Machine-learning estimates, not calculations

| Compound | Method | Remark | Result |
|---|---|---|---|
| Zr$_5$Te$_4$(110) (I4/m)/SrS(100) (Fm$\bar{3}$m) | surrogate r2SCAN+rVV10 | this method failed a lab check: work of separation | work of interfacial separation 0.49 J/m² |
| HfH$_2$(101) (I4/mmm)/Zn$_2$PN$_3$(100) (Cmc2$_1$) | surrogate r2SCAN+rVV10 | this method failed a lab check: work of separation | work of interfacial separation 1.6 J/m² |
| Pt(111)/brookite-type TiO$_2$(001) | surrogate r2SCAN+rVV10 | this method failed a lab check: a work of adhesion's change between two substrates | work of separation (WoS) 1.18 J/m² |
| Ta$_4$N$_5$(100) (I4/m)/NbGe$_2$(10$\bar{1}$1) (P6$_2$22) | surrogate r2SCAN+rVV10 | - | work of interfacial separation 2.19 J/m² |
| Co$_2$MnSi(110) (Fm$\bar{3}$m)/CaPtF$_6$(01$\bar{1}$2) (R$\bar{3}$) | surrogate r2SCAN+rVV10 | this method failed a lab check: work of separation | work of interfacial separation 1.57 J/m² |
| TiAl(001) (P4/mmm)/Fe(110) (Im$\bar{3}$m) | surrogate r2SCAN+rVV10 | - | work of interfacial separation 5.2 J/m² |
| Fm-3m Pb(111) on I4/mmm TiAl3(112) | surrogate r2SCAN+rVV10 | - | work of interfacial separation 1.52 J/m² |
| RuO$_2$(110) (P4$_2$/mnm)/PdCu$_3$(110) (Pm$\bar{3}$m) | surrogate r2SCAN+rVV10 | - | work of interfacial separation 1.92 J/m² |
| V$_8$N(100) (P4$_2$/mnm)/HfO$_2$(111) (Fm$\bar{3}$m) | surrogate r2SCAN+rVV10 | this method failed a lab check: work of separation | work of interfacial separation 2.38 J/m² |
| WN(10$\bar{1}$0) (P$\bar{6}$m2)/HgIn(01$\bar{1}$2) (R$\bar{3}$m) | surrogate r2SCAN+rVV10 | - | work of interfacial separation 0.9 J/m² |
| PtGe$_2$(110) (Pnnm)/Ba$_3$TiS$_5$(001) (I4/mcm) | surrogate r2SCAN+rVV10 | this method failed a lab check: work of separation | work of interfacial separation 0.95 J/m² |
| HoRh(111) (Pm$\bar{3}$m)/BaCu$_2$Se$_2$(001) (Pnma) | surrogate r2SCAN+rVV10 | this method failed a lab check: work of separation | work of interfacial separation 2.57 J/m² |
| La$_2$BiO$_2$(103) (I4/mmm)/DyH$_2$(111) (Fm$\bar{3}$m) | surrogate r2SCAN+rVV10 | - | work of interfacial separation 1.12 J/m² |
| NbN(100) (Fm$\bar{3}$m)/CdTe(100) (F$\bar{4}$3m) | surrogate r2SCAN+rVV10 | this method failed a lab check: work of separation | work of interfacial separation 0.63 J/m² |
| Nb$_3$Ge(110) (Pm$\bar{3}$n)/PdTe(10$\bar{1}$0) (P6$_3$/mmc) | surrogate r2SCAN+rVV10 | - | work of interfacial separation 3.36 J/m² |
| P63/mmc Nb2AlC(10-10) on I4/mmm In(110) | surrogate r2SCAN+rVV10 | - | work of interfacial separation 1.83 J/m² |